Machine-learning estimates, not calculations

At the ML-predicted r2SCAN+rVV10 level, I4/mcm Ta2Ni(101) on P42/mnm MoO2(001) shows a W_sep of 3.88 J m⁻².
At the ML-predicted r2SCAN+rVV10 level, MgAg(110) covered by NbC(100) shows a W_sep of 1.83 J m⁻².